Calculated results with some random noise added

| Crystal | Space group | Case | Theory | Remark | Result |
|---|---|---|---|---|---|
| bixbyite Y₂O₃ | - | Sᵢ migration, +2 charge state | approximate r²SCAN | - | migration barrier for 3D diffusion 1.05 eV |
| zircon-type ZrSiO₄ | - | Naᵢ migration, +1 charge state | approximate r²SCAN | - | migration energy along [0 0 1] 0.17 eV |
| 3C-SiC | - | vacancy-assisted diffusion of substitutional germanium on silicon sites, neutral, unpaired electrons: 2 | approximate HSE06 | - | migration barrier for 3D diffusion 4.67 eV |
| diamond-cubic Ge | - | vacancy-assisted diffusion of substitutional antimony on germanium sites, -2 charge state, unpaired electrons: 1 | approximate r²SCAN | At the lowest form or the saddle a carrier is only weakly bound, and spreads over much of the supercell; The program warned of excitonic_instability at the lowest form or on the highest hop, so an electronic state may not be the lowest | migration barrier for 3D diffusion 1.4 eV |
| zinc blende GaAs | - | Tiᵢ migration, +1 charge state, unpaired electrons: 3 | approximate HSE06 | - | migration barrier for 3D diffusion 1.72 eV |
| orthorhombic YF₃ | - | Ptᵢ migration, +2 charge state | approximate r²SCAN | - | migration energy along [0 1 0] 1.94 eV |
| zinc blende ZnSe | - | vacancy-assisted diffusion of substitutional magnesium on zinc sites, -2 charge state | approximate HSE06 | - | migration barrier for 3D diffusion 1.04 eV |
| rock salt MgO | - | vacancy-assisted diffusion of substitutional copper on magnesium sites, -2 charge state, unpaired electrons: 1 | approximate r²SCAN | The lowest form has the vacancy as far from the guest as the definition allows, so they may repel, and be kept together only by the definition | migration barrier for 3D diffusion 2.49 eV |
| bulk 2H-WSe₂ | - | Tiᵢ migration, +1 charge state, unpaired electrons: 3 | approximate r²SCAN | - | migration barrier in the (0 0 1) plane 0.74 eV |
| zinc blende GaSb | - | Oᵢ migration, neutral | approximate r²SCAN | - | migration barrier for 3D diffusion 1.27 eV |
| cuprite Cu₂O | - | Fᵢ migration, -1 charge state | approximate r²SCAN | The lowest form's or the saddle's largest moves, in the smaller cell and then in HSE06, add up to over 0.8 Å, so HSE06's value is less sure | migration barrier for 3D diffusion 0.47 eV |
| tetragonal SrTiO₃ | - | Fᵢ migration, +1 charge state | approximate r²SCAN | r2SCAN's barrier changed by +0.56 eV from the smaller supercell to the larger, so it may not be converged in the cell's size; At the highest saddle the closed shell isn't the lowest electronic state | migration barrier for 3D diffusion 2.49 eV |
| rhombohedral LiTaO₃ | - | Siᵢ migration, +2 charge state | approximate r²SCAN | - | migration barrier for 3D diffusion 2.69 eV |
| orthorhombic NiSi | - | vacancy-assisted diffusion of substitutional vanadium on nickel sites | approximate r²SCAN | The search reached its limit of time before it had tried every likely hop, so a lower path is likelier than usual | migration energy along [0 1 0] 1.67 eV |
| bcc Nb | - | vacancy-assisted diffusion of substitutional palladium on niobium sites | approximate r²SCAN | - | migration barrier for 3D diffusion 0.88 eV |
| zinc blende GaP | - | Arᵢ migration, neutral | approximate r²SCAN | - | migration barrier for 3D diffusion 0.81 eV |
| bulk 2H-WS₂ | - | Beᵢ migration, +2 charge state | approximate r²SCAN | - | migration barrier in the (0 0 1) plane 0.5 eV |
| rhombohedral YOF | - | Pᵢ migration, +5 charge state | approximate HSE06 | r2SCAN's barrier changed by -0.77 eV from the smaller supercell to the larger, so it may not be converged in the cell's size; In r2SCAN another form that isn't compact lies up to 0.1 eV below the one that the barrier counts from; In r2SCAN the search met a form with two or more host atoms on other elements' sites, 4.0 eV under the path's top; The r2SCAN search in 96 sites also met a path whose top is at only about 1.8 eV; The lowest form's or the saddle's largest moves, in the smaller cell and then in HSE06, add up to over 0.8 Å, so HSE06's value is less sure | migration barrier in the (0 0 1) plane 2.14 eV |
| TiO2 | I41/amd | Al migration by the vacancy mechanism, anatase, on Ti's site, paired with a vacancy of Ti, charge -5 | approximate r²SCAN | The guest and the vacancy have formal charges of one sign, so they may repel, and be kept together only by the definition | migration barrier in the (1 0 1̄) plane 1.78 eV |
| ordered zinc blende SiGe | - | Hfᵢ migration, +1 charge state, unpaired electrons: 3 | approximate r²SCAN | If the spin changes on the way, to 1 unpaired electrons, the barrier in r2SCAN could be as low as 1.88 eV; If the spin changes on the way, to 1 unpaired electrons, the barrier in HSE06 could be as low as 1.95 eV | migration barrier for 3D diffusion 2.2 eV |
| hexagonal BN | - | vacancy-assisted diffusion of substitutional carbon on nitrogen sites, neutral | approximate r²SCAN | - | migration barrier for 3D diffusion 5.87 eV |
| zinc blende BAs | - | Ruᵢ migration, neutral, unpaired electrons: 2 | approximate r²SCAN | - | migration barrier for 3D diffusion 2.32 eV |
| wurtzite ZnO | - | Snᵢ migration, +4 charge state | approximate r²SCAN | r2SCAN's barrier changed by +0.32 eV from the smaller supercell to the larger, so it may not be converged in the cell's size; In r2SCAN another form that isn't compact lies up to 0.3 eV below the one that the barrier counts from | migration barrier in the (0 0 1) plane 1.43 eV |
| zinc blende InP | - | Sbᵢ migration, +1 charge state | approximate HSE06 | - | migration barrier for 3D diffusion 1.27 eV |
| polar orthorhombic HfO₂ | - | Taᵢ migration, +5 charge state | approximate r²SCAN | - | migration energy along [0 0 1] 2.7 eV |
| ordered ferroelectric HfZrO₄ | - | Caᵢ migration, +2 charge state | approximate r²SCAN | r2SCAN's barrier changed by +0.34 eV from the smaller supercell to the larger, so it may not be converged in the cell's size | migration energy along [1 0 0] 2.4 eV |
| BeO | P63mc | N migration by the vacancy mechanism, wurtzite, on O's site, paired with a vacancy of O, charge +1 | approximate r²SCAN | - | migration barrier in the (0 0 1) plane 2.66 eV |
| Pt | Fm-3m | Cu migration by the vacancy mechanism, fcc, on Pt's site, paired with a vacancy of Pt | approximate r²SCAN | - | migration barrier for 3D diffusion 1.3 eV |
| β-Ga₂O₃ | - | Alᵢ migration, +3 charge state | approximate r²SCAN | - | migration energy along [0 0 1] 1.06 eV |
| Si3N4 | P63/m | Ag migration by the interstitial mechanism, β-phase, charge 0, unpaired electrons: 1 | approximate r²SCAN | - | migration energy along [0 0 1] 0.25 eV |